Estimates, from a fitted model

Columns: ML-estimated E_g [eV]; ML-estimated dielectric constant; ML-estimated formation enthalpy [eV/at.]; ML-estimated average atomic volume [Å³]
PbLiCO<sub>3</sub>F: 4.48 25 -1.9 12.82
K<sub>3.97</sub>Rb<sub>0.03</sub>PbS<sub>3</sub>: 2.23 10 -1.1 31.9
RbSb<sub>3</sub>Te<sub>2</sub>O<sub>12</sub>: 3.76 14 -1.5 14.98
Ti<sub>0.5</sub>Ge<sub>0.5</sub>O<sub>2</sub>: 3.48 33 -2.6 10.06
La<sub>2</sub>SI<sub>1.94</sub>Br<sub>0.06</sub>O<sub>11</sub>: 4.68 11 -2.0 15.36
Sc<sub>2</sub>HgSe<sub>4</sub>: 1.01 19 -1.4 24.9
SmSb2BrO4: 2.24 21 -2.2 16.98
ReSO: 1.26 17 -1.0 13.84